an ML model of a dielectric-dependent hybrid + SOC predicts that the junction between β-AlIn0.5Ga0.5O3 and β-(In0.25Ga0.75)2O3 (substrate: β-In0.25Ga1.75O3(010)) (remark: this method failed a lab check) has a conduction band step from β-AlIn0.5Ga0.5O3 to β-In0.5Ga1.5O3 of -0.52 eV.
an ML model of a dielectric-dependent hybrid + SOC gives the junction between Ba0.5Sr0.5HfO3 and Y0.5Bi0.5Sc0.25Lu0.75O3 (substrate: Ba0.5Sr0.5HfO3(001)) (remark: this method failed a lab check) a conduction band step from Ba0.5Sr0.5HfO3 to Y0.5Bi0.5Sc0.25Lu0.75O3 of -0.45 eV.
an ML model of a dielectric-dependent hybrid + SOC predicts that β-AlGaO3/β-In0.25Ga1.75O3 on β-Al0.5Ga1.5O3(−201) (remark: this method failed a lab check) has a conduction band step from β-AlGaO3 to β-In0.25Ga1.75O3 of -0.95 eV.
an ML model of a dielectric-dependent hybrid + SOC predicts that the junction between β-Al0.25In0.25Ga1.5O3 and β-(Al0.375Ga0.625)2O3 (substrate: β-Al1.5In0.25Ga0.25O3(001)) (remark: this method failed a lab check) has a conduction band step from β-Al0.25In0.25Ga1.5O3 to β-Al0.75Ga1.25O3 of 0.70 eV.